Estimates, from a fitted model

Table. ML-estimated formation enthalpy [eV/atom].
PbBr₄ (space group C2/c), -0.55
Tl₈Pd₂PtCl₁₄, -0.94
BrH2NaO3, -0.74
Be13Se10, -0.76
EuOF, -3.81
Mn₈Ga₂₁, -0.16
FeTeO4, -1.39
Lu₃Ge₄, -0.77
CsTlTe2, -0.66
Cd₂Ge (space group Fm3̄m), 0.01
ErHg3, -0.43
ZrLi₂, 0.05
Hf₂Al₅, -0.43
FeCoO₃, -1.52
TlNaO, -1.06
NaMgN, -0.54
Hg₂Ni₂BrF₁₁, -1.60
Ce₀.₃₅Sm₀.₆₅O₁.₈, -3.75
In₆O, -0.34
CoCu₂, 0.07
KMnBr₃, -1.57
Dy2Si2S7, -1.53
Sn4Sb3, -0.08
Sm₃Sb₂As₃O₁₇, -2.38
SbP3O9 (space group Cc), -2.18
Pd₃S₄, -0.33
K2MoBr6, -1.32
Ag₃Ga, -0.05
TiMo3, -0.14
AsNO, -0.47
VAu₇, 0.01
IrC, 0.21